Compound, Symmetry, System, Functional, Remark, Result
Y2MnPt7N3 (yttrium manganese platinum nitride), "I-4m2, No. 119", -, ML-r2SCAN, -, predicted bandgap 0.0 eV
intermetallic ScGaPd(041) slab, "Cmcm, No. 63", -, ML-r2SCAN, -, work function φ 3.7 eV
Nb4GaB, Cmcm, (130) surface, ML-r2SCAN, -, work function φ 4.4 eV
LiLaSe2 (lithium lanthanum selenide), "R-3m, No. 166", Se monovacancy (V_Se), ML-r²SCAN+rVV10 with HSE06 band edges, further charges may be stable, (0/-1) acceptor level above the valence band 2.6 eV